Predictions of a model fitted to DFT for known or invented materials (not simulated directly).

NaTaO3/LaIn0.75Al0.25O3 interface (substrate: LSAT(001)) | an ML model of a dielectric-dependent hybrid+SOC (remark: this method failed a lab check) | barrier height for electrons going from NaTaO3 to LaAl0.25In0.75O3: 1.55 eV
LaIn0.5Al0.5O3/AgSbO3 interface (substrate: BiGaO3(001)) | an ML model of a dielectric-dependent hybrid+SOC (remark: this method failed a lab check) | barrier height for electrons going from LaAl0.5In0.5O3 to AgSbO3: -4.04 eV
Sr0.5Pb0.5Zr0.5Hf0.5O3/CaSn0.25Zr0.75O3 interface (substrate: La0.5Bi0.5LuO3(001)) | an ML model of a dielectric-dependent hybrid+SOC (remark: this method failed a lab check) | barrier height for electrons going from Sr0.5Pb0.5Zr0.5Hf0.5O3 to CaZr0.75Sn0.25O3: 0.64 eV
K0.5Na0.5TaO3/PbSnO3 on K0.5Na0.5TaO3(001) | an ML model of a dielectric-dependent hybrid+SOC (remark: this method failed a lab check) | barrier height for electrons going from K0.5Na0.5TaO3 to PbSnO3: -0.07 eV
β-Al0.5In0.25Ga1.25O3/β-Ga1.5In0.5O3 interface (substrate: β-Ga2O3(−201)) | an ML model of a dielectric-dependent hybrid+SOC (remark: this method failed a lab check) | barrier height for electrons going from β-Al0.5In0.25Ga1.25O3 to β-In0.5Ga1.5O3: -0.44 eV
NaTaO3/LaAl0.5Sc0.5O3 on KNbO3(001) | an ML model of a dielectric-dependent hybrid+SOC (remark: this method failed a lab check) | barrier height for electrons going from NaTaO3 to LaAl0.5Sc0.5O3: 2.28 eV
KNbO3/SrHf0.25Zr0.75O3 interface (substrate: BaZr0.25Ti0.75O3(001)) | an ML model of a dielectric-dependent hybrid+SOC (remark: this method failed a lab check) | barrier height for electrons going from KNbO3 to SrZr0.75Hf0.25O3: 2.64 eV
β-AlGaO3/β-Al0.25In0.25Ga1.5O3 interface (substrate: β-Al0.75In0.25GaO3(001)) | an ML model of a dielectric-dependent hybrid+SOC (remark: this method failed a lab check) | barrier height for electrons going from β-AlGaO3 to β-Al0.25In0.25Ga1.5O3: -0.89 eV
BiLu0.75Al0.25O3/K0.5Ag0.5Ta0.25Nb0.75O3 interface (substrate: Ba0.5Sr0.5TiO3(001)) | an ML model of a dielectric-dependent hybrid+SOC (remark: this method failed a lab check) | barrier height for electrons going from BiAl0.25Lu0.75O3 to K0.5Ag0.5Ta0.25Nb0.75O3: -1.36 eV
K0.5Na0.5Ta0.25Nb0.75O3/CaSnO3 on Ba0.5Sr0.5Hf0.25Sn0.75O3(001) | an ML model of a dielectric-dependent hybrid+SOC (remark: this method failed a lab check) | barrier height for electrons going from K0.5Na0.5Ta0.25Nb0.75O3 to CaSnO3: 0.65 eV
Ca0.5Sr0.5SnO3/Pb0.5Ca0.5SnO3 interface (substrate: SrHfO3(001)) | an ML model of a dielectric-dependent hybrid+SOC (remark: this method failed a lab check) | barrier height for electrons going from Sr0.5Ca0.5SnO3 to Ca0.5Pb0.5SnO3: 0.22 eV
β-In0.25Al0.75GaO3/β-Al0.5In0.25Ga1.25O3 interface (substrate: β-AlGaO3(001)) | an ML model of a dielectric-dependent hybrid+SOC (remark: this method failed a lab check) | barrier height for electrons going from β-Al0.75In0.25GaO3 to β-Al0.5In0.25Ga1.25O3: -0.26 eV
β-Al0.25In0.5Ga1.25O3/β-Al1.25In0.25Ga0.5O3 interface (substrate: β-Al0.5Ga1.5O3(001)) | an ML model of a dielectric-dependent hybrid+SOC (remark: this method failed a lab check) | barrier height for electrons going from β-Al0.25In0.5Ga1.25O3 to β-Al1.25In0.25Ga0.5O3: 0.90 eV
CaHfO3/Ca0.5Pb0.5Hf0.25Ge0.75O3 on PbTiO3(001) | an ML model of a dielectric-dependent hybrid+SOC (remark: this method failed a lab check) | barrier height for electrons going from CaHfO3 to Ca0.5Pb0.5Hf0.25Ge0.75O3: -1.90 eV
β-Ga1.75In0.25O3/β-Al0.25In0.25Ga1.5O3 interface (substrate: β-AlIn0.25Ga0.75O3(001)) | an ML model of a dielectric-dependent hybrid+SOC (remark: this method failed a lab check) | barrier height for electrons going from β-In0.25Ga1.75O3 to β-Al0.25In0.25Ga1.5O3: 0.18 eV
Sr0.5Ba0.5TiO3/NaSb0.75Ta0.25O3 interface (substrate: Ba0.5Pb0.5TiO3(001)) | an ML model of a dielectric-dependent hybrid+SOC (remark: this method failed a lab check) | barrier height for electrons going from Ba0.5Sr0.5TiO3 to NaTa0.25Sb0.75O3: -0.29 eV
BiAl0.5Sc0.5O3/LaAlO3 on PbZr0.25Ge0.75O3(001) | an ML model of a dielectric-dependent hybrid+SOC (remark: this method failed a lab check) | barrier height for electrons going from BiAl0.5Sc0.5O3 to LaAlO3: 1.31 eV
SrGeO3/AgSbO3 on SrTiO3(001) | an ML model of a dielectric-dependent hybrid+SOC (remark: this method failed a lab check) | barrier height for electrons going from SrGeO3 to AgSbO3: -0.76 eV
SrZrO3/Ba0.5Sr0.5Zr0.5Sn0.5O3 interface (substrate: CaTiO3(001)) | an ML model of a dielectric-dependent hybrid+SOC (remark: this method failed a lab check) | barrier height for electrons going from SrZrO3 to Ba0.5Sr0.5Zr0.5Sn0.5O3: 0.79 eV
LaSc0.75Al0.25O3/BaTiO3 interface (substrate: KTa0.5Nb0.5O3(001)) | an ML model of a dielectric-dependent hybrid+SOC (remark: this method failed a lab check) | barrier height for electrons going from LaAl0.25Sc0.75O3 to BaTiO3: -2.89 eV
BaSnO3/BaGe0.5Sn0.5O3 interface (substrate: Ba0.5Pb0.5SnO3(001)) | an ML model of a dielectric-dependent hybrid+SOC (remark: this method failed a lab check) | barrier height for electrons going from BaSnO3 to BaSn0.5Ge0.5O3: -1.06 eV
β-In0.25Al0.75GaO3/β-In0.5Al1.5O3 interface (substrate: β-Lu0.5In1.5O3(001)) | an ML model of a dielectric-dependent hybrid+SOC (remark: this method failed a lab check) | barrier height for electrons going from β-Al0.75In0.25GaO3 to β-Al1.5In0.5O3: 0.40 eV
AgNbO3/KTaO3 interface (substrate: GdScO3(001)) | an ML model of a dielectric-dependent hybrid+SOC (remark: this method failed a lab check) | barrier height for electrons going from AgNbO3 to KTaO3: 0.64 eV
β-In1.75Al0.25O3/β-Al0.25In0.25Ga1.5O3 interface (substrate: β-Al0.25In0.25Ga1.5O3(−201)) | an ML model of a dielectric-dependent hybrid+SOC (remark: this method failed a lab check) | barrier height for electrons going from β-Al0.25In1.75O3 to β-Al0.25In0.25Ga1.5O3: 0.55 eV